This document contains no calculations or measurements, only machine-learned estimates of what each named method would give. Some random noise has been added.

The estimated HSE06 pairing energy (isolated neutral defects minus neutral pair, positive if bound) for SiGe containing H at an interstitial site and S on the Ge sublattice as nearest neighbours is about 2.2 eV.
According to estimated HSE06, the stepwise interstitial binding energy for Ti at an interstitial site attached to the dopant-decorated vacancy Ge2V in Si (remark: all defects neutral) equals 2.7 eV.
Going by estimated HSE06, the defect-defect binding energy for substitutional Si and a single Ru interstitial in adjacent positions in the germanium lattice (remark: all defects neutral) should be about 0.1 eV.
At the estimated HSE06 level, the defect binding energy (pair and separate parts all uncharged, positive means bound) for a defect pair in SiGe, ordered as zinc blende (the real alloy is random) with Zr substituting for Si next to a single Au interstitial is about 2.6 eV.
Using estimated HSE06, we find that the total cluster binding energy for the ZnAs2V complex in Si (Fd-3m) (remark: all defects neutral) is about 5.3 eV.
Property: neutral-pair binding energy; system: the first-neighbour pair formed by As on the Si sublattice and the Pt interstitial in silicon; estimated HSE06 value: 0.1 eV.
Modelling germanium containing the Fe interstitial attached to a complex of one vacancy and two B on adjoining lattice sites with estimated HSE06, one finds that the trapping energy (energy released when the neutral cluster binds one more neutral interstitial) is about 4.1 eV.
For the pairing energy (isolated neutral defects minus neutral pair, positive if bound) for a pair of adjacent defects in germanium comprising Co occupying one Ge site and a single Mo atom replacing Ge, the estimated HSE06 value is 1.4 eV.
With the estimated HSE06 functional, the pair binding energy for a complex of an interstitial Zn atom and the Sb_Si substitutional defect at nearest-neighbour separation in SiGe, ordered as zinc blende (the real alloy is random) (remark: all defects neutral) works out to 0.6 eV.
The short answer is that the estimated HSE06 pair binding strength (energy by which the neutral pair lies below its separate neutral constituents) for Ge substituting for Si and a single S atom replacing Si side by side in Si (Fd-3m) is 0.47 eV.
For Ca substituting for Ge and a single Br atom replacing Si side by side in SiGe, ordered as zinc blende (the real alloy is random), the estimated HSE06 pair binding energy (energy of the isolated neutral defects minus that of the neutral pair) is about 3.4 eV.
The value we adopt for the estimated HSE06 capture energy (drop in energy on adding one neutral interstitial to the neutral cluster) of an extra Zn atom between lattice sites attached to a cluster of two N substituted next to a vacancy in Si (Fd-3m) is 3.3 eV.
[estimated HSE06] The pair dissociation energy (energy needed to split the neutral pair into isolated neutral defects) for a single F interstitial and the Si monovacancy on neighbouring sites in SiGe, ordered as zinc blende (the real alloy is random) is 2.0 eV.
Estimated defect-defect binding energy for the 1NN complex of Ca at a site normally held by Si with Cr substituting for Si in SiGe, ordered as zinc blende (the real alloy is random) (remark: all defects neutral) (estimated HSE06): about 1.0 eV.
